Machine-learning estimates (not first-principles results):

Formula  Space group  System  Theory  Remark  Result
film of LiCl(100) (Fm3̄m) on RuAl(110) (Pm3̄m)  -  -  ML-r2SCAN+rVV10  this method failed a lab check  work per unit area to separate the interface into two free surfaces 0.6 J/m2
amorphous Co58Fe31Nb6B5  -  -  ML-r²SCAN  a learned potential made the glass  material density 8.4 g/cm3
H(XeF2)3(AsF6)  P21  -  ML-r2SCAN+rVV10  -  bulk modulus 13 GPa
film of Co₂FeSi(110) (Fm3̄m) on LaPd₃(100) (Pm3̄m), lattice match 4  -  -  ML-r2SCAN+rVV10  this method failed a lab check  work per unit area to separate the interface into two free surfaces 3.6 J/m2
RhPtAuS₂(130) surface  Cmc2₁, no. 36  -  ML-RPBE  -  DFT (RPBE) adsorption energy for C* 2.8 eV
thulium pyrosilicate (Tm₂Si₂O₇)  P2₁/m, no. 11  C_O, in the growth that favours it most  ML-r2SCAN with HSE06 band edges  further charges may be stable  defect formation energy at mid-gap 4.1 eV
amorphous Ag72B17Y7Al4 oxide  -  -  ML-r2SCAN with HSE06's shift  a learned potential made the glass; this method failed a lab check  predicted Tauc gap energy E_T 2.4 eV
Fe₂Cr₄Zr₃  Fd3̄m, no. 227  -  ML-r²SCAN  -  formation enthalpy 0.1 eV/atom
film of InGa₃N₄(010) (Cm) [wurtzite (11-20)] on MgAl₂Se₄(0001) (R3̄m)  -  -  ML-r2SCAN+rVV10  this method failed a lab check  work per unit area to separate the interface into two free surfaces 0.3 J/m2
TaBa₂O₃N  Cmcm, no. 63  -  ML-r²SCAN  -  modulus of rigidity (G) 61 GPa
SnC2NH8I3  Pm  temperature: 300  ML-r²SCAN  -  κ_L (avg., isotopically pure, 300 K, r2SCAN-BTE) 0.8 W/m·K
PtCs₂As₂Se₆  P3̄, no. 147  -  ML-DD-r2SCANH with spin-orbit coupling  -  predicted band-gap energy 1.5 eV
film of NiGe(011) (Pnma) on MoS₂(0001) (P6₃/mmc)  -  -  ML-r2SCAN+rVV10  this method failed a lab check  work per unit area to separate the interface into two free surfaces 0.5 J/m2
Mg₃CuUS₄  R3m, no. 160  -  ML-r²SCAN  -  bulk modulus 72 GPa
amorphous Al52Hf48 oxynitride with 42% N  -  -  ML-r2SCAN+rVV10  a learned potential made the glass  Young's modulus (Y) 170 GPa
AlBeLa₃S₇  P6₃, no. 173  -  ML-r²SCAN  without LO-TO splitting  highest-frequency Γ mode without LO–TO splitting 534 cm⁻¹